Approximate values: calculated results with some random noise added.

Approximate HSE06 hybrid DFT | a substitutional N impurity at the O site adjacent to a substitutional C impurity at the O site (NO–CO) in monoclinic Ga2O3 | binding energy of the complex for neutral pair from neutral constituents (isolated defects minus complex) | 1.98 eV
If you need the (-/2-) CTL above the VBM for a substitutional W impurity at the Hf site adjacent to a substitutional Sr impurity at the Hf site (WHf–SrHf) in monoclinic HfO2 (No. 14), approximate PBE0 gives about 4.4 eV.
Within the approximate r2SCAN+rVV10 with HSE06 band edges approximation, the valence band step from Sr3BiN to LaAlO3 for a cubic LaAlO3(110)/cubic Sr3BiN(110) stack takes the value about -4.24 eV.
Approximate r2SCAN with HSE06 band edges | Sc5Pb3 deposited on Ge(001) (remark: this method failed its lab check) | n-type Schottky barrier height | 0.02 eV
Applied to a substitutional Ti impurity at the Zr site adjacent to a substitutional N impurity at the O site (TiZr–NO) in baddeleyite (ZrO2), approximate HSE06 hybrid DFT gives the metastable (0/-) CTL below the CBM as 3.75 eV.
The approximate r2SCAN (Ansatz, on a learned potential's structure, mesh ang: 32) number for the per-defect segregation energy of a Σ27(552) grain boundary in Mo, second form, with its roomy atom taken out is -0.43 eV.
